Surrogate-model predictions

{"formula": "bixbyite diindium trioxide", "case": "indium-vacancy-assisted migration of indium-site lutetium, q=-3", "xc": "ML-HSE06", "migration barrier [eV]": 2.51}
{"formula": "germanium", "case": "germanium-vacancy-assisted migration of germanium-site hafnium, q=-1", "xc": "ML-r²SCAN", "migration barrier [eV]": 1.72}
{"formula": "fluorite-type calcium difluoride", "case": "fluorine-vacancy-assisted migration of fluorine-site tellurium, q=0", "xc": "ML-estimated HSE06", "migration barrier [eV]": 2.31}
{"formula": "gold", "case": "gold-vacancy-assisted migration of gold-site fluorine", "xc": "ML-estimated r²SCAN", "migration barrier [eV]": 0.44}
{"formula": "Y3Al5O12", "sg": "Ia-3d", "case": "vanadium migration by the interstitial mechanism, garnet, charge +1", "xc": "surrogate r²SCAN", "migration barrier [eV]": 0.94}
{"formula": "SnO2", "sg": "P42/mnm", "case": "H migration by the interstitial mechanism, rutile, charge -1", "xc": "ML-predicted r²SCAN", "migration barrier [eV]": 0.72}
{"formula": "rhombohedral lithium metatantalate", "case": "Nᵢ migration, q=-1", "xc": "ML-predicted r²SCAN", "migration barrier [eV]": 0.99}
{"formula": "θ-aluminum(III) oxide", "case": "aluminum-vacancy-assisted migration of aluminum-site manganese, q=+1", "xc": "surrogate HSE06", "migration barrier [eV]": 3.13}
{"formula": "indium monophosphide", "case": "phosphorus-vacancy-assisted migration of phosphorus-site gallium, q=+1", "xc": "ML-estimated r²SCAN", "migration barrier [eV]": 2.22}
{"formula": "rhombohedral yttrium oxide fluoride", "case": "Laᵢ migration, q=+3", "xc": "estimated r²SCAN", "migration barrier [eV]": 2.33}
{"formula": "Ni", "sg": "Fm-3m", "case": "S migration by the vacancy mechanism, fcc, on Ni's site, paired with a vacancy of Ni", "xc": "estimated r²SCAN", "migration barrier [eV]": 1.11}
{"formula": "BN", "sg": "F-43m", "case": "Cl migration by the vacancy mechanism, zinc-blende, on N's site, paired with a vacancy of N, charge +3", "xc": "ML-estimated r²SCAN", "migration barrier [eV]": 7}
{"formula": "magnesium monoxide", "case": "Naᵢ migration, q=+1", "xc": "estimated r²SCAN", "migration barrier [eV]": 1.17}
{"formula": "SiC", "sg": "F-43m", "case": "Co migration by the interstitial mechanism, 3C, charge +3", "xc": "ML-estimated r²SCAN", "migration barrier [eV]": 3.42}
{"formula": "bixbyite scandium sesquioxide", "case": "Geᵢ migration, q=+4", "xc": "ML-predicted HSE06", "migration barrier [eV]": 2}
{"formula": "gallium mononitride", "case": "Mnᵢ migration, q=+1", "xc": "ML-predicted HSE06", "migration barrier [eV]": 1.27}